an ML model of the study of adsorption in HSE06+D4 (starting from r2SCAN's structures) predicts that the (101) surface of Sc3CoGe2 (Pnma) has an adsorption energy of Cl by HSE06+D4 of -3.13 eV.
ML-RPBE predicts that a (101)-oriented surface of Y-Ir-Ga compound YIrGa₆ (P4/mmm) has an adsorption energy of CO by RPBE of -1.20 eV.
ML-r2SCAN predicts that the (221) surface of Ti3WN6 (C2/m) has an adsorption energy of H by r2SCAN of -0.80 eV.
ML-RPBE predicts that a (101̄0)-oriented surface of V-Fe-Pt compound V₂FePt₆ (P6̄2m) has an adsorption energy of OH by RPBE of -0.71 eV.
ML-RPBE predicts that the (118) surface of Y2Cu2O5 (I-4m2) has an adsorption energy of H by RPBE of -1.38 eV.
ML-BEEF-vdW, on RPBE's structures predicts that a (101̄1)-oriented surface of Al-V-Mo compound Al₃V₂Mo₄ (R32) has an adsorption energy of O by BEEF-vdW of -1.93 eV.
an ML model of the study of adsorption in HSE06+D4 (starting from r2SCAN's structures) predicts that a (100)-oriented surface of Y₃AlI₃ (yttrium aluminum iodide) (Pm3̄m) has an adsorption energy of H2O by HSE06+D4 of -0.76 eV.
ML-RPBE gives the (301) surface of Co5Ge4 (I4/mmm) an adsorption energy of O by RPBE of 0.23 eV.
ML-r2SCAN gives a (311̄)-oriented surface of Sc-Rh-Au compound Sc₂RhAu₆ (C2/m) an adsorption energy of H by r2SCAN of -0.41 eV.
ML-RPBE gives the (010) surface of Sc4GaAs2 (Cmcm) an adsorption energy of C by RPBE of 2.21 eV.
an ML model of the study of adsorption in HSE06 (starting from r2SCAN's structures) predicts that a (100)-oriented surface of Fe-Co-Sn compound Fe₆CoSn (P4/mmm) has an adsorption energy of H by HSE06 of -0.79 eV.
ML-RPBE predicts that a (010)-oriented surface of ZnGe₄ (zinc germanide) (Ccce) has an adsorption energy of CO by RPBE of -0.24 eV.